Sn (100) in contact with tetragonal zirconia-structured ZrO2 (101) was studied in ML-r²SCAN+rVV10 (remark: this method failed a lab check), where its work of separation (WoS) equals 0.51 J/m^2.
Within ML-DFT (r2SCAN), NdTa(AsO4)2(SO4) (Cc) is found to have an ε_elec from r2SCAN of 3.00.
The H interstitial (H_{i}) in BaSi2 (Pnma) (at the chemical potential limit most favorable to the defect) was studied in ML-r²SCAN with HSE06 band edges (remark: further charges may be stable), where its formation energy with the Fermi level at midgap equals 1.15 eV.
Within ML-r²SCAN+rVV10, the (10-10) La3Zr2P3 surface (P6_3/mcm) is found to have a work function φ of 3.15 eV.
the Y2BiO2 (001)/CaH2 (001) interface was studied in ML-r²SCAN+rVV10 with HSE06 band edges (remark: this method failed a lab check), where its Schottky barrier to the conduction band equals 0.89 eV.
Within ML-r²SCAN+rVV10, Eu4ZnCr2Te7 (Fd-3m) is found to have a modulus of rigidity of 21.4 GPa.
Within ML-r²SCAN+rVV10, TiN (001) in contact with IrO2 (100) (remark: this method failed a lab check) is found to have a work of separation (WoS) of 3.15 J/m^2.
Hf3Pt on amorphous ZrO2 with 4.5 O/nm² between them was studied in ML-DFT (r2SCAN) (remark: a learned potential made the glass; this method failed a lab check), where its effective work function (EWF) equals 3.58 eV.
Within ML-r²SCAN+U, CrSiMoWF13 (P-1) is found to have an effective mass of holes of 22.4 m0.
A neutral missing O atom (VO) in CaZn2Si2O7 (Cmcm) (O-rich limit) was studied in ML-DFT (r2SCAN), where its formation energy E_f equals 5.05 eV.
Within ML-DFT (r2SCAN), amorphous SiO2/HfO2 with a mixed-oxide dipole layer (50% U, 50% Tc) (remark: a learned potential made the glass; this method failed a lab check; the HfO2 is largely crystalline) is found to have a threshold voltage shift of -0.244 V.
Within ML-r²SCAN+rVV10 with HSE06 band edges, 1L-Sb2Te3/VSe2 (remark: this method failed a lab check) is found to have a Schottky barrier to the conduction band of 0.42 eV.